# Properties predicted by machine learning for known or invented materials (not first-principles results)

- monoclinic ordered Ba0.4Ca0.6O [C2/m], (10-1) facet: ML-r2SCAN+rVV10 IP 3.6 eV
- monoclinic CdSnAsP [Cc], (110) facet: ML-r2SCAN+rVV10 IP 5.2 eV
- Mg3V2O8 [R-3m], (02-21) surface: ML-DFT-r2SCAN IP 7.5 eV
- tetragonal Sr5Ti7PdO21 [P4/n], (001) facet: ML-r2SCAN+U IP 5.8 eV
- monoclinic Ba3MoO6 [C2/m], (10-1) facet: ML-DFT-r2SCAN IP 4.6 eV
- rhombohedral CaIn2SnO6 [R3], (01-12) facet: ML-DFT-r2SCAN IP 5.6 eV
- orthorhombic VO2Br [Pnma], (100) facet: ML-r2SCAN+rVV10 IP 7.7 eV
- SnCr2O4 [P42/mbc], (110) surface: ML-r2SCAN+U IP 4.7 eV
- orthorhombic LaAlO3 (lanthanum aluminium oxide) [Pnma], (011) facet: ML-DFT-r2SCAN IP 5.8 eV
- monoclinic RbScCl4 [C2/c], (110) facet: ML-r2SCAN+rVV10 IP 7.1 eV
- monoclinic LiPO3 (lithium metaphosphate) [C2/c], (110) facet: ML-DFT-r2SCAN IP 7.8 eV
- monoclinic Cs2NaVF6 [C2/m], (40-3) facet: ML-r2SCAN+U IP 3.9 eV
- rhombohedral TlTa3O8 [R-3m], (0001) facet: ML-DFT-PBEsol IP 6.3 eV
- rhombohedral K8H3Br4Cl [R-3m], (01-15) facet: ML-r2SCAN+rVV10 IP 4.6 eV
- P2RuH6 [Fm-3m], (111) surface: ML-r2SCAN+rVV10 IP 4.8 eV
- orthorhombic ScAsO4 (scandium orthoarsenate) [Pnna], (210) facet: ML-DFT-r2SCAN IP 7.8 eV
- tetragonal MnSnO4 [I41/a], (001) facet: ML-DFT-r2SCAN IP 7.5 eV
- monoclinic KVN2 [C2/c], (310) facet: ML-DFT-r2SCAN IP 3.9 eV
- rhombohedral HfSiTe3 [R-3], (0001) facet: ML-r2SCAN+D3 IP 5.2 eV
- Be2AlCN [P63cm], (11-20) surface: ML-DFT-r2SCAN IP 4.8 eV
- Mg4Sb2Se [I-42d], (100) surface: ML-r2SCAN+rVV10 IP 4.7 eV
- hexagonal Li2HfSi3O9 [P63/m], (10-10) facet: ML-DFT-r2SCAN IP 7.2 eV
- orthorhombic Mg2AlO2N [Cmc21], (010) facet: ML-DFT-r2SCAN IP 4.6 eV
- Dy2O2Se [P-3m1], (01-11) surface: ML-DFT-r2SCAN (remark: 4f levels left out) IP 5.0 eV